ML estimates for materials that may not exist (not first-principles results).

Crystal  Symmetry  System  Method  Result
C15H13Cl2N3O5  Cc  at 300 K  ML-r2SCAN+rVV10  isotopically pure lattice thermal conductivity 1.3 W/(m K)
Cs3Rb3In2As2P2  P-1  temperature: 300  ML-r2SCAN+rVV10  mean lattice thermal conductivity with one isotope of each element at 300 K by the Boltzmann equation in r2SCAN 0.3 W/(m K)
CTiO3  P4mm  temperature: 300  ML-DFT-r2SCAN  mean lattice thermal conductivity with one isotope of each element at 300 K by the Boltzmann equation in r2SCAN 8 W/(m K)
PtLi2S2  Immm  -  ML-r2SCAN+rVV10  mean lattice thermal conductivity with one isotope of each element at 300 K by the Boltzmann equation in r2SCAN 10 W/(m K)
Dy9H11S8  R-3m  temperature: 300  ML-r2SCAN+rVV10  mean lattice thermal conductivity with one isotope of each element at 300 K by the Boltzmann equation in r2SCAN 8 W/(m K)
Au2TlAlO4  P-3m1  temperature: 300  ML-DFT-r2SCAN  mean lattice thermal conductivity with one isotope of each element at 300 K by the Boltzmann equation in r2SCAN 10 W/(m K)
W3Cr4NbO16  I4/mmm  at 300 K  ML-r2SCAN+U  isotopically pure lattice thermal conductivity 16 W/(m K)
AsCS  Pm  at 300 K  ML-DFT-r2SCAN  isotopically pure lattice thermal conductivity 8 W/(m K)
WRbCsO2F4  Cmc2_1  temperature: 300  ML-DFT-r2SCAN  mean lattice thermal conductivity with one isotope of each element at 300 K by the Boltzmann equation in r2SCAN 0.6 W/(m K)
CuPdCl4  P21/c  at 300 K  ML-r2SCAN+rVV10  isotopically pure lattice thermal conductivity 1.5 W/(m K)
MgBaO2  P3_121  -  ML-DFT-r2SCAN  mean lattice thermal conductivity with one isotope of each element at 300 K by the Boltzmann equation in r2SCAN 4 W/(m K)
RbPd2AsTe3  C2/c  temperature: 300  ML-r2SCAN+rVV10  mean lattice thermal conductivity with one isotope of each element at 300 K by the Boltzmann equation in r2SCAN 0.7 W/(m K)
CaB2O4  Pna21  -  ML-DFT-r2SCAN  mean lattice thermal conductivity with one isotope of each element at 300 K by the Boltzmann equation in r2SCAN 5 W/(m K)
ordered GaSe0.75S0.25  P6_3/mmc  at 300 K  ML-r2SCAN+rVV10  isotopically pure lattice thermal conductivity 17 W/(m K)
PrCsO2  P6_3/mmc  -  ML-DFT-r2SCAN  mean lattice thermal conductivity with one isotope of each element at 300 K by the Boltzmann equation in r2SCAN 5 W/(m K)
TiAg4Se4  I-42m  at 300 K  ML-DFT-r2SCAN  isotopically pure lattice thermal conductivity 0.4 W/(m K)